Estimates from a network trained on simulations for known or invented materials (not first-principles results)

BaAlAsO (space group P4/nmm, tetragonal) was studied in ML-r²SCAN, where its effective mass (holes) equals 0.6 m_0.
Within an ML model of a dielectric-dependent hybrid + spin-orbit coupling, the β-Ga$_2$O$_3$–β-Ga$_{1.75}$Al$_{0.25}$O$_3$ heterointerface, (010) orientation, at the in-plane lattice constant of β-Al$_{0.5}$In$_{0.25}$Ga$_{1.25}$O$_3$ (remark: this method failed a lab check) is found to have a VBO (first layer − the second layer) of 0.0 eV.
a LaGe$_2$(110) slab (space group P$\bar{4}$3m, cubic) was studied in ML-r²SCAN, where its γ$_{surf}$ equals 0.6 J/m².
Ca$_2$Ga$_6$Al (space group P$\bar{3}$m1, trigonal) was studied in ML-r²SCAN, where its plasma energy equals 5.2 eV.
Ir(111) on Nb-ended Nb2AlC(0001) (211 MAX structure) was studied in ML-r²SCAN+rVV10 (remark: this method failed a lab check), where its work of separation (WoS) equals 6.3 J/m².
amorphous Al49Ge32Y19 oxynitride with 18% N was studied in ML-HSE (remark: a learned potential made the glass), where its estimated band gap including tail states equals 4.1 eV.
TlNiPdF$_5$ (space group P1, triclinic) was studied in ML-r²SCAN, where its electron effective mass equals 5 m_0.
A neutral vanadium-site vacancy in NCd$_2$VO$_6$ (space group P$\bar{1}$, triclinic) (V-rich) was studied in ML-r²SCAN, where its defect formation enthalpy ΔH$_f$ equals 12.2 eV.
the PbTi$_{0.25}$Sn$_{0.75}$O$_3$–AgNbO$_3$ heterointerface, (001) orientation, at the in-plane lattice constant of GdScO$_3$ was studied in an ML model of a dielectric-dependent hybrid + spin-orbit coupling (remark: this method failed a lab check), where its CBO (second layer − the first layer) equals -1.0 eV.
orthorhombic perovskite KNbO$_3$(010)/hexagonal AlN(10$\bar{1}$0) was studied in ML-r²SCAN+rVV10 with HSE06 band edges, where its VBO (film − the substrate) equals -1.8 eV.
GaUBr$_6$ (space group C2/m, monoclinic) was studied in ML-r²SCAN+rVV10, where its estimated E$_{gap}$ equals 0.9 eV.
amorphous S70B16Zn14 oxide was studied in ML-r²SCAN+rVV10 (remark: a learned potential made the glass), where its density equals 2.9 g/cm³.
Within ML-r²SCAN, Ba$_3$La$_2$Sb$_4$ (space group C222$_1$, orthorhombic) is found to have an E$_{form}$ of -1.4 eV per atom.
The (331) surface of Sr2HfSnO6 (space group Fm-3m) (from the bulk band edges) was studied in ML-r²SCAN, where its IP equals 5.9 eV.
amorphous Ge19S51Se30 was studied in ML-HSE (remark: a learned potential made the glass), where its estimated E$_{gap}$ (excl. tail states) equals 2.8 eV.
Within ML-r²SCAN, In$_2$CoSi$_2$ (space group C2/m, monoclinic) is found to have a G of 36 GPa.
The (001) surface of TmWO4Cl (space group C2/m) was studied in an ML model of the study of adsorption in HSE06+D4 (starting from r²SCAN's structures), where its HSE06-D4 adsorption energy of CO equals -0.5 eV.
the In$_{0.25}$Al$_{0.6875}$Ga$_{0.0625}$N–In$_{0.125}$Al$_{0.375}$Ga$_{0.5}$N heterointerface, (0001) orientation, at the in-plane lattice constant of GaN was studied in ML-HSE06 + spin-orbit coupling (remark: this method failed a lab check), where its CBO (second layer − the first layer) equals 0.0 eV.
Within ML-r²SCAN+rVV10 with HSE06 band edges, a substitutional Ga impurity at the Sn site in SnSiO$_3$ (space group P2$_1$/c, monoclinic) (in the growth regime where the defect forms most readily) (remark: further charges may be stable) is found to have a formation energy ΔE$_f$ with the Fermi level at the center of the bandgap of 1.4 eV.
monolayer MoSSe (S side down) on Cu3Au(111) was studied in ML-r²SCAN+rVV10, where its W$_{ad}$ (unrelaxed) equals 0.8 J/m².
Pb-terminated PbTiO$_3$(100) with a Be(0001) overlayer was studied in ML-r²SCAN+rVV10 with HSE06 band edges, where its n-type SBH equals 2.0 eV.
A substitutional Si impurity at the N site in Ca$_2$NF (space group Fd$\bar{3}$m, cubic) was studied in ML-HSE (remark: further charges may be stable), where its acceptor ionization energy (1-/0) equals 2.1 eV.
Within ML-r²SCAN+rVV10, 1L SnS on a Re(0001) electrode is found to have a W$_{ad}$ (unrelaxed) of 2.7 J/m².
a LiCu$_3$TiS$_4$(100) slab (space group P$\bar{4}$3m, cubic) was studied in ML-r²SCAN+rVV10, where its γ$_{surf}$ equals 0.7 J/m².